Lithium at the arsenic position (Li$_\text{As}$) in trigonal As$_{2}$Be$_{2}$Sr (P$\bar{3}$m1, trigonal) was studied in an ML model of the study of a defect (r2SCAN, against HSE06's band edges, with one trapped carrier's self-interaction removed) (remark: further charges may be stable), where its defect's formation energy in mid-gap, under the growth that favours it equals 2.4 eV.